Surrogate-model predictions

## film of cubic lanthanum tristannide (110) on cubic rubidium telluride (110)
estimated r²SCAN+rVV10 results
remark: this method failed a lab check: work of separation
separation work: 0.47 J/m²

## film of tetragonal cobalt distannide (100) on orthorhombic magnesium heptaboride (001)
estimated r²SCAN+rVV10 results
remark: this method failed a lab check: work of separation
separation work: 2.19 J/m²

## film of hexagonal AuSn(0001) on silica(100) [P4_32_12]
estimated r²SCAN+rVV10 results
remark: this method failed a lab check: work of separation
separation work: 1.89 J/m²

## Pmn21 WTe2(001) on Fm-3m ThSe(100)
estimated r²SCAN+rVV10 results
separation work: 0.71 J/m²

## P4/mmm TiAl(101) on F-43m ThNiSn(110)
estimated r²SCAN+rVV10 results
remark: this method failed a lab check: work of separation
separation work: 2.39 J/m²

## film of orthorhombic Nb2B3(010) on tetragonal boron arsenate (100)
estimated r²SCAN+rVV10 results
remark: this method failed a lab check: work of separation
separation work: 2.91 J/m²

## Fm-3m Co(100) on Fm-3m HfC(100)
estimated r²SCAN+rVV10 results
separation work: 2.99 J/m²

## Pnma Pt3Ge2(100) on R-3m YOF(0001)
estimated r²SCAN+rVV10 results
remark: this method failed a lab check: work of separation
separation work: 0.45 J/m²

## P63/mmc Ru(0001) on P63mc CdSe(11-20)
estimated r²SCAN+rVV10 results
remark: this method failed a lab check: work of separation
separation work: 1.76 J/m²

## film of orthorhombic Ru2Si(001) on orthorhombic Ag3Sn(100)
estimated r²SCAN+rVV10 results
separation work: 2.4 J/m²

## film of tetragonal TaRu(101) on orthorhombic molybdenum digermanide (001)
estimated r²SCAN+rVV10 results
separation work: 3.99 J/m²

## film of cubic lithium(110) on orthorhombic lanthanum yttrium oxide (100)
estimated r²SCAN+rVV10 results
remark: this method failed a lab check: work of separation
separation work: 1.11 J/m²